Approximate values from a learned model for real and hypothetical materials (not calculations)

We ran ML-r²SCAN on BaPd₂Zr₃ (P6/mmm) and found that its universal anisotropic index is 0.36. We ran ML-r²SCAN on HoHO (C2/m) and found that its universal anisotropic index is 0.32. We ran ML-r²SCAN on HfMn3Nb2Cr15Cu (P4/nmm) and found that its universal anisotropic index is 0.112. We ran ML-r²SCAN on Hf₅Ge₂Te (I4/mcm) and found that its universal anisotropic index is 0.147. When InGa₈Bi₇Ru₁₆ (R3m) is calculated with ML-r²SCAN, the universal anisotropic index is 0.30. We ran ML-r²SCAN on Tm₃Cu₄Ge₄ (Immm) and found that its universal anisotropic index is 0.094. When Zr₂V₃Cr (R3̄m) is calculated with ML-r²SCAN, the universal anisotropic index is 1.08. We ran ML-r²SCAN on Ba₃Al (R32) and found that its universal anisotropic index is 0.39. We ran ML-r²SCAN on LaTa₂C₂ (P3̄m1) and found that its universal anisotropic index is 0.41. We ran ML-r²SCAN on Zr2Ir2SeO3 (I4/mmm) and found that its universal anisotropic index is 2.84. We ran ML-r2SCAN+U on Fe₂Ge₂O₇ (C2/m) and found that its universal anisotropic index is 0.61. When Ag₃RuF₈ (C222) is calculated with ML-r²SCAN, the universal anisotropic index is 4.1.